monolayer GaTe on AuAl2(111)
functional: ML-r2SCAN+rVV10
unrelaxed work of separation: 0.44 J/m²

Li<sub>5</sub>CrCl<sub>8</sub> [Cmmm]
functional: ML-r2SCAN+U+rVV10
hole mass: 3.7 m_e